Estimates for ideal, clean interfaces

Q: What does ML-r2SCAN+rVV10 give for a Tl (0001) coating on CaF2 (111) (remark: this method failed a lab check: a work of adhesion's change between two substrates)?
A: The W_sep is 0.3 J/m².

Q: What does ML-r2SCAN+rVV10 give for MgWO4 (010)/BP (110)?
A: The W_sep is 0.4 J/m².

Task: estimate the ML-r2SCAN+rVV10 result for Re (0001)/Rb2PtS2 (011) (remark: this method failed a lab check: work of separation).
Answer: W_sep 1 J/m²

Q: What does ML-r2SCAN+rVV10 give for Pa (101)/HfSi (210)?
A: The W_sep is 3.1 J/m².

Task: estimate the ML-r2SCAN+rVV10 result for HfN (100)/TaMoN (001).
Answer: W_sep 3.4 J/m²

Q: What does ML-r2SCAN+rVV10 give for V6C5 (0001)/rhombohedral InSe (0001) (remark: this method failed a lab check: work of separation)?
A: The W_sep is 1.1 J/m².

Q: What does ML-r2SCAN+rVV10 give for PtAs2 (100)/AgIn5Se8 (001)?
A: The W_sep is 0.6 J/m².

Task: estimate the ML-r2SCAN+rVV10 result for Ni3Si (100)/Cr5B3 (001).
Answer: W_sep 6.1 J/m²